Output of a DFT surrogate for possibly hypothetical materials (not first-principles results)

Q: What does ML-r²SCAN give for Cr2GaCo6Rh3 (Pmmm)?
A: The predicted band gap is 0.00 eV.

Q: What does ML-HSE06+SOC give for In0.1875Al0.375Ga0.4375As/In0.75Ga0.25As0.875P0.125 on InP(001) (remark: this method failed a lab check)?
A: The electron barrier from the first layer into the second is -0.56 eV.

Q: What does ML-HSE give for RbCoF3 (P63/mmc)?
A: The predicted band gap is 5.00 eV.

Task: estimate the ML-HSE result for Cd3Ti2O7 (Cmc21).
Answer: predicted band gap 3.63 eV

Task: estimate the ML-HSE result for Na3Bi2Sb3P2O17 (P-1).
Answer: electronic permittivity 3.46

Task: estimate the ML model of the study of adsorption in HSE06 (starting from r2SCAN+U's structures) result for a (010)-oriented surface of TeO (P212121).
Answer: adsorption energy of CO by HSE06 -0.22 eV

Q: What does ML-r2SCAN+rVV10 give for a cubic InSb(100)/cubic In2O3(100) stack (remark: this method failed a lab check)?
A: The work of separation is 1.65 J/m².

Task: estimate the ML-r2SCAN+rVV10 result for a (104)-oriented surface of Y2SiS (Amm2).
Answer: work function 3.19 eV

Q: What does ML-r²SCAN give for the B–Si exchange defect in Sc3SiB5 (P-3m1) (charge: 0)?
A: The energy to exchange two nearby atoms is 2.53 eV.

Task: estimate the ML-r2SCAN+rVV10 with HSE06 band edges result for the La(001)–CaF2(110) (fluorite structure) interface.
Answer: electron barrier 2.15 eV

Q: What does ML-r²SCAN give for a (01-18)-oriented surface of ordered CaSn0.5Ge0.5Te2 (R-3m)?
A: The ionization energy is 4.45 eV.

Task: estimate the ML-r²SCAN result for La4SnW4O19 (P-1).
Answer: predicted band gap 2.66 eV

Q: What does ML-HSE06+SOC give for In0.1875Al0.625Ga0.1875As/Hg0.0625Mg0.9375S on GaAs(001) (remark: this method failed a lab check)?
A: The hole barrier from the first layer into the second is 2.10 eV.

Task: estimate the ML-r²SCAN result for ordered TiIn0.2Ga0.8 (P4/mmm).
Answer: formation energy -0.45 eV per atom

Task: estimate the ML-r2SCAN+rVV10 with HSE06 band edges result for the Cu(001)–LiGaO2(010) (β-NaFeO2 structure) interface.
Answer: electron barrier 1.68 eV

Q: What does ML-r²SCAN give for La5Cu2 (C2/c)?
A: The bulk modulus is 34.5 GPa.